Rough figures, taken from calculations and perturbed at random

Al2O3 in C2/m, In migration by the vacancy mechanism, θ-phase, on Al's site, paired with a vacancy of Al, charge -3 by approximate r2SCAN → migration energy (along [0 1 0]) 2.27 eV